| formula | functional | remark | result |
|---|---|---|---|
| In0.1875Ga0.8125As0.25Sb0.75/In0.25Ga0.75As heterostructure on GaAs(001) | ML-HSE06 + SOC | this method failed a lab check | electron barrier from In0.1875Ga0.8125As0.25Sb0.75 into In0.25Ga0.75As -0.30 eV |
| InAs/GaAs0.5P0.5 heterostructure on Al0.4375Ga0.5625P(001) | ML-HSE06 + SOC | this method failed a lab check | electron barrier from InAs into GaAs0.5P0.5 1.00 eV |
| GaAs0.6875Sb0.3125/AlSb heterostructure on GaAs(110) | ML-HSE06 + SOC | this method failed a lab check | electron barrier from GaAs0.6875Sb0.3125 into AlSb -0.26 eV |
| Zn0.1875Cd0.8125Se/Cd0.8125Mg0.1875S0.875Te0.125 heterostructure on AlAs0.5625Sb0.4375(110) | ML-HSE06 + SOC | this method failed a lab check | electron barrier from Zn0.1875Cd0.8125Se into Cd0.8125Mg0.1875S0.875Te0.125 0.15 eV |
| In0.3125Al0.1875Ga0.5P/InAs0.75Sb0.25 on GaAs(001) | ML-HSE06 + SOC | this method failed a lab check | electron barrier from In0.3125Al0.1875Ga0.5P into InAs0.75Sb0.25 -0.81 eV |
| GaAs0.75P0.25/Al0.375Ga0.625As on InP(001) | ML-HSE06 + SOC | this method failed a lab check | electron barrier from GaAs0.75P0.25 into Al0.375Ga0.625As 0.22 eV |
| Mg0.375Zn0.625O/In0.125Ga0.875N heterostructure on Al0.1875Ga0.8125N(0001) | ML-HSE06 + SOC | this method failed a lab check | electron barrier from Mg0.375Zn0.625O into In0.125Ga0.875N -0.53 eV |
| Al0.3125Ga0.6875As0.0625Sb0.9375/In0.1875Al0.3125Ga0.5Sb heterostructure on In0.75Ga0.25Sb(001) | ML-HSE06 + SOC | this method failed a lab check | electron barrier from Al0.3125Ga0.6875As0.0625Sb0.9375 into In0.1875Al0.3125Ga0.5Sb 0.10 eV |
| In0.5Al0.5P/GaSb heterostructure on Al0.375Ga0.625P(001) | ML-HSE06 + SOC | this method failed a lab check | electron barrier from In0.5Al0.5P into GaSb -0.01 eV |
| Al0.125Ga0.875As/In0.1875Al0.8125As0.875P0.125 heterostructure on GaAs(001) | ML-HSE06 + SOC | this method failed a lab check | electron barrier from Al0.125Ga0.875As into In0.1875Al0.8125As0.875P0.125 0.06 eV |
| Si0.875Ge0.125/Si0.875Sn0.125 heterostructure on Si0.25Ge0.75(001) | ML-HSE06 + SOC | this method failed a lab check | electron barrier from Si0.875Ge0.125 into Si0.875Sn0.125 0.20 eV |
| GaAs0.4375Sb0.5625/Hg0.4375Cd0.0625Mg0.5S0.8125Se0.125Te0.0625 heterostructure on InP(001) | ML-HSE06 + SOC | this method failed a lab check | electron barrier from GaAs0.4375Sb0.5625 into Hg0.4375Cd0.0625Mg0.5S0.8125Se0.125Te0.0625 -0.45 eV |